Machine-learning estimates, not calculations

{"compound": "HfO2", "space_group": "Pca21", "system": "S on O's site next to interstitial H", "method": "ML-HSE06", "pairing energy ((S_{O}-Hᵢ)⁷⁺ formed from S_{O}⁶⁺ + Hᵢ¹⁺, positive means attraction) [eV]": -0.67}
{"compound": "alpha-quartz SiO₂", "space_group": "#154", "system": "Na substitutional on Si complexed with a vanadium interstitial defect", "method": "surrogate HSE06", "pairing energy ((Na_{Si}-vanadiumᵢ)⁰ formed from Na_{Si}²⁻ + vanadiumᵢ²⁺, positive means attraction) [eV]": 4.64}
{"compound": "monoclinic ZrO₂", "space_group": "#14", "system": "In–W defect pair (In_{Zr}–W_{Zr})", "method": "ML-estimated HSE06", "pairing energy (Fermi level at the host's own trapped hole's level, positive means attraction) [eV]": 0.01}
{"compound": "anatase (TiO₂)", "system": "Cu–Na defect pair (Cuᵢ–Naᵢ)", "method": "ML-predicted HSE06", "pairing energy (Fermi level at the host's own trapped hole's level, positive means attraction) [eV]": -0.14}
{"compound": "wurtzite GaN", "space_group": "#186", "system": "Hf–Y defect pair (Hf_{Ga}–Y_{Ga})", "method": "estimated HSE06", "pairing energy (n-type limit, EF = Ec, positive means attraction) [eV]": 0.07}
{"compound": "zinc-blende InP", "system": "Cl–Li defect pair (Cl_{P}–Liᵢ)", "method": "ML-predicted HSE06", "pairing energy ((Cl_{P}-Liᵢ)¹⁺ formed from Cl_{P}⁰ + Liᵢ¹⁺, positive means attraction) [eV]": 0.17}
{"compound": "beta-Si₃N₄", "space_group": "#176", "system": "Li–H defect pair (Li_{Si}–Hᵢ)", "method": "estimated HSE06", "pairing energy (neutral defects, positive means attraction) [eV]": 4.99}
{"compound": "2H-WS₂", "space_group": "#194", "system": "Cu–Re defect pair (Cu_{W}–Re_{W})", "method": "ML-estimated HSE06", "pairing energy ((Cu_{W}-Re_{W})⁰ formed from Cu_{W}¹⁻ + Re_{W}¹⁺, positive means attraction) [eV]": 0.67}
{"compound": "alpha-Al₂O₃", "space_group": "#167", "system": "Na–vacancy defect pair (Na_{Al}–V_{O})", "method": "ML-HSE06", "pairing energy ((Na_{Al}-V_{O})¹⁺ formed from Na_{Al}¹⁻ + V_{O}²⁺, positive means attraction) [eV]": 2.4}
{"compound": "zinc-blende GaAs", "space_group": "F-43m", "system": "vacancy of As next to interstitial Fe", "method": "surrogate HSE06", "pairing energy (neutral defects, positive means attraction) [eV]": 1.6}
{"compound": "diamond cubic Si", "space_group": "#227", "system": "Ga–Cl defect pair (Ga_{Si}–Clᵢ)", "method": "estimated HSE06", "pairing energy (EF = Ev + Eg/2, positive means attraction) [eV]": 0.76}
{"compound": "CaF₂", "space_group": "#225", "system": "Al–H defect pair (Al_{Ca}–Hᵢ)", "method": "ML-estimated HSE06", "pairing energy ((Al_{Ca}-Hᵢ)²⁻ formed from Al_{Ca}¹⁻ + Hᵢ¹⁻, positive means attraction) [eV]": 0.28}
{"compound": "bixbyite In₂O₃", "space_group": "#206", "system": "Ga–Na defect pair (Ga_{In}–Naᵢ)", "method": "ML-HSE06", "pairing energy (n-type limit, EF = Ec, positive means attraction) [eV]": 0.23}
{"compound": "MgO", "space_group": "#225", "system": "Nb–H defect pair (Nb_{Mg}–Hᵢ)", "method": "ML-predicted HSE06", "pairing energy (neutral defects, positive means attraction) [eV]": 2.62}
{"compound": "4H-SiC", "space_group": "#186", "system": "Ge–Sb defect pair (Ge_{C}–Sb_{Si})", "method": "estimated HSE06", "pairing energy (neutral defects, positive means attraction) [eV]": -0.14}
{"compound": "tetragonal GeO₂", "system": "Mg–Ti defect pair (Mg_{Ge}–Ti_{Ge})", "method": "ML-predicted HSE06", "pairing energy (neutral defects, positive means attraction) [eV]": 0.3}
{"compound": "wurtzite AlN", "space_group": "#186", "system": "Sn–Be defect pair (Sn_{Al}–Beᵢ)", "method": "ML-predicted HSE06", "pairing energy (neutral defects, positive means attraction) [eV]": 1.14}
{"compound": "beta-Ga₂O₃", "space_group": "#12", "system": "Be–Sb defect pair (Be_{Ga}–Sb_{Ga})", "method": "estimated HSE06", "pairing energy ((Be_{Ga}-Sb_{Ga})²⁺ formed from Be_{Ga}⁰ + Sb_{Ga}²⁺, positive means attraction) [eV]": 0.25}
{"compound": "ordered Hf₀.₅Zr₀.₅O₂", "space_group": "#7", "system": "Zn–N defect pair (Zn_{Hf}–Nᵢ), atomically ordered alloy", "method": "ML-estimated HSE06", "pairing energy ((Zn_{Hf}-Nᵢ)¹⁻ formed from Zn_{Hf}²⁻ + Nᵢ¹⁺, positive means attraction) [eV]": 1.12}
{"compound": "InGaZnO₄", "space_group": "#10", "system": "Sb–Si defect pair (Sb_{Ga}–Si_{Ga}), atomically ordered alloy", "method": "ML-estimated HSE06", "pairing energy (p-type limit, EF = Ev, positive means attraction) [eV]": -0.57}
{"compound": "cubic diamond (C)", "system": "Ga–Li defect pair (Ga_{C}–Liᵢ)", "method": "surrogate HSE06", "pairing energy (neutral defects, positive means attraction) [eV]": 5.6}